According to ML-HSE06, a missing O atom (V_{O}) in TlOs(PO4)2 in #147 (remark: further charges may be stable) has a transition level above valence band (0/-1) of 2.18 eV.

At the ML-r²SCAN level, Gd4As2O3S6(100) surface in #45 (from the bulk band edges) shows an ionization potential of 5.49 eV.

According to ML-r²SCAN, non-crystalline Ti58Cu20S22 (remark: a learned potential made the glass; the modulus is about 15% above a fully relaxed glass's) has a Young's modulus of 117 GPa.

At the ML-r²SCAN level, a NiCu/HfO2 gate stack (remark: a learned potential made the glass; this method failed a lab check) shows an effective work function of 4.18 eV.

At the ML-RPBE level, the (110) facet of uranium nitride (UN) in #221 shows an adsorption energy of H by RPBE of -0.38 eV.

According to ML-r2SCAN+U, a neutral missing O atom (V_{O}) in copper molybdate (CuMoO4) in #2 (O-rich) has a defect formation energy of 2.63 eV.

At the ML-r²SCAN level, the MoNi3/Si (100) interface shows an interface energy of -0.30 J/m².

At the ML-r²SCAN level, V3MoO2 in #143 shows a shear modulus of 108 GPa.

According to ML-r2SCAN+rVV10, SrIr(010) surface in #63 has a work function of 2.47 eV.

According to ML-r²SCAN, HfTeO5 in #2 (remark: without LO-TO splitting) has a top optical phonon of 858 cm⁻¹.

At the ML-r²SCAN level, TiMn in #123 shows a resistivity at 300 K of 20.0 μΩ cm.

According to ML-r²SCAN, Li4AlBO2N2 in #59 has a hole mass of 1.49 m_e.

According to ML-r²SCAN, an Al3Hf/Al2O3 gate stack (remark: a learned potential made the glass; this method failed a lab check) has an effective work function of 3.69 eV.

At the ML-r²SCAN level, SiO2/HfO2 (amorphous, oxide dipole layer with Lu/Dy = 50/50, Lu + Dy dose: 3.6×10¹⁴ atoms/cm²) (remark: a learned potential made the glass; this method failed a lab check; the HfO2 is largely crystalline) shows a threshold shift of -0.308 V.

According to ML-r²SCAN, the TaPd3/CdS (0001) interface has an interface energy of 0.80 J/m².

At the ML-r2SCAN with HSE06 band edges level, the PdGa/Ga2AsSb (001) interface (remark: this method failed a lab check) shows an electron barrier of 0.20 eV.

According to ML-HSE06 + spin-orbit coupling, the junction between GaAs and GaSb0.6875P0.3125 on a (001) InP substrate (remark: this method failed a lab check) has an electron barrier from the first layer into the second of 0.48 eV.

At the ML model of the study of adsorption in HSE06 (starting from r2SCAN's structures) level, Y3Sc18Ti12Al7N21(01-18) surface in #166 shows an adsorption energy of O by HSE06 of -3.23 eV.

According to ML-r²SCAN, a largely disordered ZrZn/ZrO2 gate stack (remark: a learned potential made the glass) has a unrelaxed work of separation of 3.72 J/m².

According to ML-r²SCAN, U3GeSe2(001) surface in #139 has a work function of 3.16 eV.

At the ML-r²SCAN level, SrCa3ZrTi3S9O3 in #148 shows a mean electron mass of 1.98 electron masses.

At the ML-r²SCAN level, Sc2CoZn(001) surface in #123 shows a work function of 3.91 eV.

At the ML-r²SCAN level, NpV2ClO8 in #2 shows a mean electron mass of 8.2 electron masses.

At the ML-r²SCAN level, C16H17NO5 in #2 shows an electronic permittivity by r2SCAN of 2.90.

At the ML-r2SCAN+rVV10 level, SnSe2 monolayer on a Ru (10-11) electrode shows a unrelaxed work of separation of 6.02 J/m².

At the ML-r²SCAN level, non-crystalline (Ga2O3)0.235(ZnO)0.457(MgO)0.309 (remark: a learned potential made the glass) shows a static dielectric constant of 11.3.

According to ML-r²SCAN, an isolated Zn solute atom in fcc palladium has a heat of solution from its element of -1.49 eV.

According to ML-r2SCAN+rVV10, Ca2P2Se6 in #164 has a hole mass of 1.19 m_e.

At the ML model of a dielectric-dependent hybrid + spin-orbit coupling level, K0.5Na0.5SbO3/AgTaO3 on SrTiO3(001) (remark: this method failed a lab check) shows an electron barrier from the first layer into the second of 2.10 eV.

According to ML-r²SCAN, the Sc5Si3/InAs (110) interface has an interface energy of -0.59 J/m².

At the ML model of a dielectric-dependent hybrid + spin-orbit coupling level, β-Al0.25In0.5Ga1.25O3/β-Al0.25Ga1.75O3 on β-Al0.25In0.5Ga1.25O3(010) (remark: this method failed a lab check) shows an electron barrier from the first layer into the second of 0.37 eV.

At the ML-r2SCAN+rVV10 level, α-In2Se3 monolayer (tetrahedral In down) on an As (01-12) electrode shows a unrelaxed work of separation of 0.28 J/m².